Estimates, from a fitted model

For each compound: ML-estimated band-gap energy [electronvolts]; ML-estimated Debye temperature [kelvins]; ML-estimated thermal conductivity k [W/(m K)]; ML-estimated Young's modulus [GPa]; ML-estimated bulk modulus [GPa]
Cs3Cr0.7Sc1.3Cl9: 3.36 191 0.69 27 18.9
N8 O6 P6 Pb3: 3.71 399 4.5 130 80
MnGeTe0.25N1.75: 2.28 422 6.2 140 121
Ag9 Rb3 S11 Sn2 W1: 1.78 153 0.25 28 29.2
CuSiBSe4: 2.50 283 2.8 79 57
Ba3 Sb2: 0.81 158 0.9 38 29.4
PdGe0.01Si0.99Se3: 1.60 180 4.3 32 26.3
NaNb0.7Sb0.3O3 (R3c): 3.57 463 1.9 130 100
K3La0.99Ce0.01As2O8: 5.41 337 1.6 67 53
Li1 S2 Tl1: 2.16 217 2.3 38 36.7
Ba1.624Sr0.1H2.447Cl: 3.29 247 1.7 48 31.2
Pd1 S4 Se2 Ta2 (C2/m): 0.75 217 8.0 63 51
Au1 Si15: 0.62 495 19 140 98
Al3 Cd2 Na3 S8: 3.54 266 1.6 40 38.1
K3 P3 Rh2 S12: 1.79 219 1.6 28 20.3
GaV3.9Nb0.1S8: 0.27 393 2.3 110 109
Tl2InGa0.95As0.05Te4: 0.86 140 0.44 33 21.1
Ag4 As1 Ga3 O15 Se2: 2.91 303 1.2 68 79
VZn0.52Mg1.48BiO6: 2.74 381 1.8 110 81
Cd8 Pd1 Rb2 Se4 Te6: 1.25 148 0.51 33 28.6
Nb2Tl3Na0.01Cu0.99Se12: 0.85 164 0.68 34 27.3
Ag3 I1 O1: 1.18 138 0.44 36 51
GaSe0.96S0.04: 2.12 211 11 48 32.7
La3CuGe0.6Sn0.4Se7: 1.83 228 0.76 70 56
Cu0.495Ag0.005Sn1.75GeS4: 1.56 236 0.8 47 33.5
Cd2Te3O8: 3.73 235 1.4 52 45.9
Cs2 I6 Lu1 Na1: 4.15 112 0.45 18 13.5
Ga0.05B0.95N: 5.56 1229 66 400 208
As2 Hf1 Se6 Tl2: 1.06 160 0.50 38 28.9
Ba0.85Sr0.15Er2Si3O10 (P21/m): 6.76 432 1.8 130 108
Ga2 Sn1 Te4: 0.73 182 0.9 40 25.6
BaPdCl4O12: 2.71 210 1.6 23 18.7